ML-r²SCAN+rVV10 with HSE06 band edges predicts that the Hf(10-10)–ZrSe2 monolayer interface (remark: this method failed a lab check) has an n-type SBH of 0.40 eV.

ML-r²SCAN+rVV10 with HSE06 band edges gives the VTe2–PtS2 monolayer interface (remark: this method failed a lab check) an n-type SBH of 0.74 eV.

ML-r²SCAN+rVV10 with HSE06 band edges gives the NiAl(110)–GeS monolayer interface (remark: this method failed a lab check) an n-type SBH of 1.15 eV.

ML-r²SCAN+rVV10 with HSE06 band edges gives monolayer ZrS2 on ZrSiTe (remark: this method failed a lab check) an n-type SBH of 0.29 eV.

ML-r²SCAN+rVV10 with HSE06 band edges gives the CoSi2(110)–ZrSe2 monolayer interface (remark: this method failed a lab check) an n-type SBH of 0.34 eV.

ML-r²SCAN+rVV10 with HSE06 band edges predicts that monolayer MoSSe (S side down) on Al(111) (remark: this method failed a lab check) has an n-type SBH of 0.28 eV.

ML-r²SCAN+rVV10 with HSE06 band edges predicts that the Ta(100)–WSSe monolayer (Se side down) interface (remark: this method failed a lab check) has an n-type SBH of 0.71 eV.

ML-r²SCAN+rVV10 with HSE06 band edges gives the Al(111)–α-In2Se3 monolayer (octahedral In down) interface (remark: this method failed a lab check) an n-type SBH of -0.44 eV.